GdCo<sub>3</sub>(YO<sub>3</sub>)<sub>4</sub> in R32
functional: ML-r2SCAN+U
hole mass: 4.4 mₑ

Li<sub>3</sub>ScO<sub>3</sub> in R-3
functional: ML-r2SCAN+rVV10
hole mass: 2.43 mₑ

magnesium dimolybdate (MgMo<sub>2</sub>O<sub>7</sub>) in P-1
functional: ML-r2SCAN+U
hole mass: 11.0 mₑ

C<sub>14</sub>H<sub>13</sub>N<sub>3</sub>O<sub>3</sub>S in P2<sub>1</sub>
functional: ML-r2SCAN+rVV10
hole mass: 9.7 mₑ

BaSr7Cr8O32 in P1
functional: ML-r2SCAN meta-GGA
hole mass: 15.0 mₑ

BaAg<sub>2</sub>SnSe<sub>3</sub>S in P2<sub>1</sub>/c
functional: ML-r2SCAN+rVV10
hole mass: 0.50 mₑ

Zn<sub>2</sub>Cd<sub>3</sub>Te<sub>4</sub>Se in P1
functional: ML-r2SCAN+rVV10
hole mass: 0.58 mₑ

MnSc<sub>2</sub>TiO<sub>6</sub> in P2<sub>1</sub>/c
functional: ML-r2SCAN+U
hole mass: 9.5 mₑ

K<sub>4</sub>Rb<sub>6</sub>In<sub>3</sub>GeSb<sub>7</sub> in R-3
functional: ML-r2SCAN+rVV10
hole mass: 3.22 mₑ

ScSnSbO<sub>6</sub> in P4<sub>2</sub>nm
functional: ML-r2SCAN meta-GGA
hole mass: 1.69 mₑ

KNaYF<sub>5</sub> in P2<sub>1</sub>/c
functional: ML-r2SCAN meta-GGA
hole mass: 16.2 mₑ

K<sub>2</sub>ZrSe<sub>3</sub> in P3<sub>2</sub>21
functional: ML-r2SCAN meta-GGA
hole mass: 1.04 mₑ

Zn<sub>5</sub>Be<sub>4</sub>Fe<sub>3</sub>Si<sub>6</sub>O<sub>24</sub> in P1
functional: ML-r2SCAN+U
hole mass: 35 mₑ

MgSc4S7 in Cm
functional: ML-r2SCAN+rVV10
hole mass: 0.75 mₑ

Mg<sub>4</sub>Ti<sub>4</sub>GePbO<sub>15</sub> in R32
functional: ML-r2SCAN meta-GGA
hole mass: 2.54 mₑ

Ca<sub>3</sub>Pu<sub>4</sub>O<sub>12</sub> in I4<sub>1</sub>md
functional: ML-r2SCAN meta-GGA
hole mass: 6.6 mₑ

Mg<sub>30</sub>ZnVO<sub>32</sub> in C2/c
functional: ML-r2SCAN+U
hole mass: 38 mₑ

HeSi in Fd-3m
functional: ML-r2SCAN meta-GGA
hole mass: 0.73 mₑ

Rb3Na2InBr6 in C2/m
functional: ML-r2SCAN+rVV10
hole mass: 4.3 mₑ

Fr<sub>4</sub>Li<sub>2</sub>Ac<sub>2</sub>Br<sub>3</sub>Cl<sub>9</sub> in Fm-3m
functional: ML-r2SCAN+rVV10
hole mass: 3.01 mₑ

K<sub>2</sub>FeAlO<sub>4</sub> in I-4
functional: ML-r2SCAN+U
hole mass: 9.8 mₑ

K<sub>2</sub>Hg(SO<sub>4</sub>)<sub>2</sub> in R-3m
functional: ML-r2SCAN meta-GGA
hole mass: 3.3 mₑ

Al<sub>3</sub>NbO<sub>6</sub> in R-3m
functional: ML-r2SCAN meta-GGA
hole mass: 2.38 mₑ

Ag2BeSiTe4 in I-4
functional: ML-HSE06 with spin-orbit coupling where it matters, averaged at 300 K, over all directions
HSE06 mean hole effective mass m<sub>h</sub>*: 0.41 mₑ

Na6MnCl8 in Fm-3m
functional: ML-r2SCAN+U
hole mass: 6.1 mₑ

copper hydroxyphosphate (Cu<sub>2</sub>(PO<sub>4</sub>)(OH)) in Pnma
functional: ML-r2SCAN meta-GGA
hole mass: 9.6 mₑ

C<sub>22</sub>H<sub>18</sub>Pb<sub>4</sub>N<sub>4</sub>O<sub>8</sub> in P2<sub>1</sub>/m
functional: ML-r2SCAN+rVV10
hole mass: 4.1 mₑ

gehlenite (C2AS)
functional: ML-r2SCAN meta-GGA
hole mass: 5.3 mₑ

BaZn<sub>3</sub>As<sub>2</sub>P<sub>2</sub>O<sub>14</sub> in Cm
functional: ML-r2SCAN meta-GGA
hole mass: 4.4 mₑ

TlKRhF6 in P312
functional: ML-r2SCAN meta-GGA
hole mass: 11.7 mₑ

Ba4CaTeO8 in Cmmm
functional: ML-r2SCAN+rVV10
hole mass: 2.77 mₑ

K<sub>5</sub>Ba<sub>2</sub>Pu<sub>4</sub>CuO<sub>16</sub> in C2/m
functional: ML-r2SCAN+U
hole mass: 6.7 mₑ